Machine-learned estimates follow: all values approximate what the named method would give, and none is a calculation or measurement. Some random noise has been added.

The entry for the Au(001)/SiO2(110) (rutile structure) interface with S impurities at 5.3e14 cm⁻² (remark: this method failed a lab check: a work of adhesion's change between two substrates) records the estimated r2SCAN+rVV10 interfacial work of separation as about 0.4 J/m2.
In estimated HSE06, the binding energy (drop in energy from two distant neutral defects to one neutral pair) associated with germanium with the O-on-Ge substitution sitting right next to O on a host lattice site is 1.7 eV.
Here the separation energy per unit area (after relaxation, impurity kept on the side that minimizes the energy) for the Ir(111)-on-A-type sesquioxide-type La2O3(0001) interface carrying Al at 1/3 monolayer coverage (remark: not checked against measurements) is given by estimated r2SCAN as 1.92 J/m2.
For the nearest-neighbour pair of an interstitial Mn atom and the Na-on-In substitution in crystalline InGaZnO4, with Ga and Zn ordered in rows, estimated HSE06 gives the binding energy (cost of moving the two defects far apart, all species neutral) as 5.03 eV.
Result for the Hf2Ga3/Si(110) heterointerface hosting N at a site normally held by Si (remark: an idealized interface), estimated r2SCAN level, segregation energy: about -3.65 eV.
Note that the estimated HSE06 complex binding energy (sum of the two neutral formation energies minus that of the neutral pair) for a complex of one Mn atom in an interstitial position and a single Na atom replacing Hf at nearest-neighbour separation in hafnon, HfSiO4 is 8.2 eV.
Modelling an interstitial Zr atom immediately neighbouring Ta at an interstitial site in 4H-SiC with estimated HSE06, one finds that the neutral-pair binding energy (positive when the pair is more stable than its separate neutral parts) is 2.8 eV.
The defect-pair binding energy obtained with estimated HSE06 for a single Sb atom replacing N and the Sc_i defect in adjacent positions in the cubic BN lattice (remark: all defects neutral) is 1.3 eV.
Going by estimated r2SCAN, the energy of segregation (dopant at the optimal interface site minus dopant in the semiconductor) for one S atom in an interstitial position where BaGe6 meets Si(110) (remark: an idealized interface) should be -4.57 eV.
Going by estimated HSE06, the pair stabilization energy (energy saved by combining two neutral defects into a neutral complex) for the nearest-neighbour pair of one Ti atom in place of a host Zr atom and Ti substituting for Zr in monoclinic ZrO2 should be about 0.7 eV.
The estimated HSE06 number for the neutral binding energy (referenced to the two isolated neutral defects, positive if pairing is favoured) of substitutional Ni on the Si site directly beside the Zr_Si substitutional defect in SiGe, ordered as zinc blende (the real alloy is random) is 0.7 eV.
Applied to the nearest-neighbour pair of C occupying one Ge site and one Co atom in an interstitial position in SiGe (F-43m) (remark: all defects neutral), estimated HSE06 gives the binding energy as about 1.0 eV.
Entry for the In(101)/wurtzite-type ZnO(11-20) stack with an amount of Ti equivalent to 1.25 ML between the layers (remark: not checked against measurements): estimated r2SCAN relaxed work of adhesion = 1.0 J/m2.
In estimated HSE06, the total complex binding energy (summed formation energies of the neutral constituents minus that of the neutral cluster) associated with a monovacancy with three Sb and one In substituted in its first shell in germanium is 5.6 eV.
In estimated r2SCAN+rVV10, the work of separation after relaxation associated with an interface holding 1/3 ML of C between NiAl(110) and TiO2-ended cubic perovskite-type SrTiO3(001) (remark: this method failed a lab check: a work of adhesion's change between two substrates) is 1.6 J/m2.
Estimated HSE06 predicts the neutral complex binding energy for Se occupying one Ge site and one Na atom in an interstitial position in adjacent positions in the SiGe, ordered as zinc blende (the real alloy is random) lattice to be 0.2 eV.
